# Machine-learning estimates for possibly hypothetical materials

Compound, Space group, Case, Functional, Remark, Result
In2Si2O7 (indium disilicate), P2_1/c, Mn substitutional on In, ML-DFT-HSE06, further charges may be stable, charge-state transition level (0/-) referenced to the VBM 2.80 eV
Sr0.5Pb0.5TiO3/KTa0.5Nb0.5O3 heterojunction (substrate: NdScO3(001)), -, -, an ML model of a dielectric-dependent hybrid + SOC, this method failed a lab check, electron barrier from the first layer into the second layer -0.28 eV
P4/nmm LaOF(001) on I-42m Cu2ZnGeS4(110), -, -, ML-r2SCAN+rVV10 with HSE06 band edges, -, hole barrier from the film into the substrate -1.57 eV
Si-terminated RuSi(111) (caesium chloride structure)/Pt(001) interface, -, -, ML-r2SCAN+rVV10, this method failed a lab check, W_sep 4.18 J m⁻²